Machine-learning estimates, not calculations

When a nearest-neighbor pair of K in place of one Ga atom and Cu at a Ga site in cubic GaAs is calculated with ML-estimated HSE06, the neutral binding energy is 0.66 eV.

When a nearest-neighbor pair of interstitial copper and yttrium substituting for titanium in anatase TiO2 in I41/amd is calculated with estimated HSE06, the energy gain upon Y_Ti(0) + Cu_i(+2) → Y_Ti–Cu_i(+2) is 0.16 eV.

We ran ML-HSE06 on the O_i defect and the Be-on-Ga substitution side by side in zinc-blende GaP in F-43m and found that its binding energy of the -1 complex is 0.38 eV.

When manganese replacing a hafnium atom beside magnesium substituting for silicon in HfSiO4 in I41/amd is calculated with surrogate HSE06, the reaction energy gain for Mg_Si(-2) + Mn_Hf(0) → Mg_Si–Mn_Hf(-2) is 0.62 eV.

We ran ML-estimated HSE06 on a Cu interstitial beside Ag on the Si site in Si-I and found that its complex binding energy with E_F at mid-gap is 0.77 eV.

We ran surrogate HSE06 on Ga at a site normally held by Al paired with Cl on the O sublattice at nearest-neighbour distance in rhombohedral LaAlO3 and found that its binding energy evaluated at mid-gap is 0.16 eV.

When Br occupying one O site immediately neighbouring Sn occupying one Hf site in monoclinic HfO2 is calculated with surrogate HSE06, the binding energy associated with Br_O(+1) + Sn_Hf(-2) → Br_O–Sn_Hf(-1) is 1.07 eV.

We ran ML-estimated HSE06 on F substituting for O paired with Ta in place of one Ge atom in alpha-quartz GeO2 and found that its energy lowering upon pairing, F_O(+1) + Ta_Ge(+1) → F_O–Ta_Ge(+2) is -0.5 eV.